The following values are all machine-learning estimates of the named functional's results, rather than calculations or measurements. Some random noise has been added.

Checked the ML-predicted hybrid DFT (HSE06) binding energy (neutral pair relative to its separate neutral parts, positive if bound) for single-layer MoS<sub>2</sub> containing an adsorbed Ru atom and one B atom adsorbed on the sheet as nearest neighbours and got 3.0 eV.
The ML-predicted hybrid DFT (HSE06) binding energy (positive if they attract) (between neutral defects) for the carbon-scandium pair (CCd–ScCd) in CdTe is 0.8 eV.
The table lists the ML-predicted hybrid DFT (HSE06) pair stabilization energy (energy saved by combining two neutral defects into a neutral complex) for the first-neighbour pair formed by the Fe-on-Mo substitution and one W atom adsorbed on the sheet in single-layer MoSe<sub>2</sub> as 3.6 eV.
Method: ML-predicted hybrid DFT (HSE06); property: Eb (neutral pair from neutral constituents, isolated defects minus complex); structure: the (Cr_{B} + Ba_{B}) complex in BN (#216); value: about 0.74 eV.
Density functional theory with ML-predicted hybrid DFT (HSE06) puts the binding energy for neutral pair from neutral constituents (positive = bound) for a defect pair of a H atom occupying an O lattice site and a Sb atom occupying a Zn lattice site in monoclinic InGaZnO₄ (P2/m, ordered alloy) at 2.32 eV.
